Estimates from a network trained on simulations (not simulated directly)

At the ML model of a learned potential level, melt-quenched amorphous 48SiO2–45MgO–7TiO2 (mol%) shows a mass per unit volume of 2.64 g/cm³.